# A fitted model's guesses for real and hypothetical materials (not simulated directly)

Calculations on the (1 0 3) facet of orthorhombic LaCe2H6 [Immm, no. 71] with ML-r²SCAN yield an E_vac − EF of 2.45 eV.
With ML-r²SCAN, we obtain for the (1 0 2) facet of monoclinic LiBiCl4 [P21/c, no. 14] a surface formation energy of 0.12 J/m^2.
With ML-r²SCAN, we obtain for tetragonal Li2TlGaO4 [I-42m, no. 121] an electron effective mass m* of 0.32 m0.
Calculations on rhombohedral HfErN2 [R-3m, no. 166] with ML-r²SCAN yield an electron-phonon resistivity at 300 K of 11.7 uOhm cm.
With ML-r²SCAN, we obtain for monoclinic TlPdF3 [P21/m, no. 11] an E_f of -1.66 eV atom⁻¹.
With ML-r²SCAN, we obtain for the (1 1 0) facet of cubic Pd3Zn [Pm-3m, no. 221] a surface formation energy of 1.59 J/m^2.
With ML-r²SCAN, we obtain for orthorhombic Ni5Pd8Rh3 [Fddd, no. 70] an incompressibility of 195 GPa.
With ML-r²SCAN, we obtain for glassy La0.44Si0.35Y0.14Ti0.07O1.022N0.459 (remark: a learned potential made the glass) a formation energy per atom (ΔEf) of -2.80 eV atom⁻¹.
Calculations on orthorhombic MgCuGa2 [Pnma, no. 62] with ML-r²SCAN yield an elastic shear modulus of 37.0 GPa.
Calculations on PdSi(011) with an Ag(111) overlayer with ML-r2SCAN+rVV10 (remark: this method failed a lab check) yield an ideal work of separation of 2.15 J/m^2.
With ML-r²SCAN, we obtain for Mn12Co16Ni3Pt [F-43m] an E_f of -0.11 eV atom⁻¹.
Calculations on tetragonal RbTaSF4 [P4/nmm, no. 129] with ML-r2SCANh yield a high-frequency relative permittivity of 2.43.